To the reader: each result here is what a machine-learned model estimates the named functional would give, not a calculation or measurement. Some random noise has been added.

The ML-DFT (r2SCAN) functional places the energy of segregation (dopant at the optimal interface site minus dopant in the semiconductor) for the Mg_Si substitutional defect placed at the V5Si3-on-SiGe(001) interface (remark: an idealized interface) at -1.7 eV.
The ML-DFT (r2SCAN) data give the solute segregation energy (energy with the dopant at its preferred interface site less that with it in the semiconductor) for the Ni_i defect where amorphous SnO2 meets Si(001) (remark: an idealized interface; a learned potential made the glass) as -0.19 eV.
Within ML-DFT (r2SCAN), the bulk-to-interface segregation energy for a single Ta interstitial at an interface site in the amorphous Ca0.8Ge0.2O1.2/SiGe(001) stack (remark: an idealized interface; a learned potential made the glass) comes to about -2.7 eV.
In the ML-hybrid DFT (HSE06) description of Nb on Ge's site next to P on Ge's site in zinc-blende SiGe (F-43m, an ordered alloy), the Eb for neutral defects (> 0 is attractive) is 0.6 eV.
For reference, the ML-r²SCAN+rVV10 work of adhesion (energy per area to part the interface into relaxed surfaces, leaving the impurity where the energy is lower) for Pb(111) deposited over 6.0 atoms/nm² of Cl on baddeleyite-type ZrO2(-111) (remark: this method failed a lab check: a work of adhesion's change between two substrates) is 0.8 J/m^2.
Entry for a S–S defect pair (S<sub>Si</sub>–S<sub>Si</sub>) in zincblende SiGe (chemically ordered alloy): ML-hybrid DFT (HSE06) complex binding energy for neutral pair from neutral constituents (energy released on pairing) = about 0.7 eV.
As for the Li interstitial sitting between the LaGa2 film and the Si(110) surface (remark: an idealized interface), the dopant segregation energy with ML-DFT (r2SCAN) comes out at about -0.8 eV.
The predicted binding energy (positive if they attract) (between neutral defects) for the complex formed by silicon at the germanium position and carbon at the oxygen position in α-quartz germanium(IV) oxide, using ML-hybrid DFT (HSE06), is -0.3 eV.
Note that the ML-hybrid DFT (HSE06) binding energy (positive if they attract) (between neutral defects) for the Cr$_{i}$-Nb$_{i}$ complex in silicon is 0.6 eV.
Here the binding energy (positive if they attract) (between neutral defects) for interstitial Na next to F replacing N (Na_i–F_N) in gallium(III) nitride is given by ML-hybrid DFT (HSE06) as 1.53 eV.
Note on the Pd–O complex (Pdᵢ–O_N) in wurtzite aluminium nitride (P6₃mc): E_bind (neutral defects, isolated defects minus complex) with ML-hybrid DFT (HSE06) is about 1.71 eV.
